Estimates, from a fitted model

Columns: ML-estimated incompressibility [GPa]; ML-estimated melting point [K]
S3SiZn, 39.3, 1073
Fe4Mo5, 250, 1718
NdSe5, 32.0, 965
K0.5Na1.5MgC2O6, 62, 1044
O7Se2Tl2, 30.5, 692
ScW2, 196, 2689
IInO, 32.6, 1173
InP0.7Sb0.3, 62, 1065
CsF3Mg, 44.4, 1124
AlRbS2, 24.6, 1269
MoNa0.714N0.306, 96, 1360
TmNi4.3B0.7, 167, 1665
NRb3, 10.1, 573
La4.03Y0.97Ti5O17.05, 157, 1931
FeSr2NbO6, 165, 2133
CoH2 (P42/mnm), 143, 878
Ga3H5, 15.3, 359
Cl3EuIn2, 24.6, 731
GdWC2, 195, 2644
OsSi2, 222, 1932
AsCo5Gd12, 48.7, 1099
In6Se, 37.5, 520
CsO2Tl, 74, 1235
Ge6LuN6, 127, 1529